# Properties predicted by machine learning for materials that may not exist (not first-principles results)

Sr₂SiTeO₆ (C2) by ML-r²SCAN+rVV10 → predicted min. direct gap 3.4 eV
MnIn₂AlS₆ (C2/c) by ML-HSE → predicted min. direct gap 1.3 eV